All values below are estimates from a machine-learned model of what the named method would give, not calculations or measurements. Some random noise has been added.

[ML-estimated HSE06] The defect-defect binding energy for Y substituting for Si paired with substitutional Ru at nearest-neighbour distance in Si (Fd-3m) (remark: all defects neutral) is 1.7 eV.
We consider a defect pair in Ge (Fd-3m) with the C_i defect next to the Cl_Ge substitutional defect, for which the ML-estimated HSE06 neutral-pair binding energy is 1.8 eV.
In the ML-estimated HSE06 description of SiGe (F-43m) with Ag substituting for Ge sitting right next to the Ta_Si substitutional defect, the binding energy (separated minus paired, all defects neutral) is about 1.6 eV.
In this work, the sequential binding energy (energy with which the preformed neutral cluster holds one further neutral interstitial) for the defect in Ge made by adding one W atom in an interstitial position to the vacancy-dopant cluster ZnV at the ML-estimated HSE06 level is 2.8 eV.
In this work, the binding energy (cost of moving the two defects far apart, all species neutral) for the nearest-neighbour configuration of the W_i defect and the Pd_i defect in SiGe, ordered as zinc blende (the real alloy is random) at the ML-estimated HSE06 level is about 0.87 eV.
The short answer is that the ML-estimated HSE06 trap binding energy (last interstitial only, all species neutral, positive if trapped) for a vacancy with two In on neighbouring lattice sites in Ge with an extra F atom between lattice sites attached is 2.0 eV.
Entry for a single Re atom replacing Si adjacent to substitutional C in silicon: ML-estimated HSE06 binding energy (drop in energy from two distant neutral defects to one neutral pair) = 1.0 eV.
Going by ML-estimated HSE06, the pairwise binding energy for interstitial O adjacent to W occupying one Ge site in Ge (remark: all defects neutral) should be 1.43 eV.
